Estimates, from a fitted model

# ML-estimated ΔH_f [eV atom⁻¹]; ML-estimated Young's modulus [GPa]; ML-estimated characteristic Debye temperature [K]; ML-estimated total thermal conductivity [W/(m K)]; ML-estimated volume per atom [Å³/atom]
Fe5N3 is -0.15 225 508 10.8 9.61
Co3Sn2 is -0.09 177 353 12.8 14.99
Sb3Pt is -0.41 122 243 5.4 25.2
Mn2.94Fe0.06O4 is -2.03 135 483 4.39 10.83
Mg2O (P6222) is -1.94 121 621 53 12.96
NaOH2 is -1.09 28.4 372 6.1 10.87
IrZn6 (Fm-3m) is -0.22 135 308 19.5 14.60
TlAs3 is 0.02 35.6 154 1.48 24.9
Pt4Ge is -0.25 169 222 11.8 15.09
PtC is 0.29 215 319 25.4 11.67
Li3Mo2NaS8 (P-3m1, No. 164) is -0.94 26.4 239 1.79 22.4
KAs3Te5 is -0.23 32.8 158 0.79 31.3
Sr2ZnPtO5 is -2.09 131 348 1.92 13.11
CaLa5As4 is -1.43 85 237 3.84 28.7
Fe2Mg5Yb2Mo2S16 is -1.25 62 296 1.47 21.3
IrCu is 0.07 255 340 49.8 13.05
Sn2SN2 is -0.16 148 372 12.5 15.55
LuGe2 is -0.62 121 284 18.2 19.60
HfFe is -0.29 239 365 57 15.66
Cl2O3 is 0.01 20.0 191 2.40 17.39
Ir3S8 is -0.47 203 380 10.4 16.47
TiCu3 is -0.08 144 354 28.5 12.82
Sn5MoO8 is -1.64 48.9 239 2.48 17.24
FO3 is -0.01 13.2 189 2.21 13.98
Ni2MnZn (Fm-3m) is -0.24 125 326 48.2 12.34
Si2Pd is -0.33 129 353 29.5 15.36
Gd5Hg3 is -0.46 61 160 7.4 27.7
Lu2Se3 is -2.02 74 216 3.08 27.0
W2S3 is -0.73 172 310 15.6 16.64
ErBrO is -3.28 67 230 3.73 20.0
SnH8O8 is -0.97 40.4 366 1.83 8.66
K3GaH6 is -0.27 25.8 290 1.83 16.67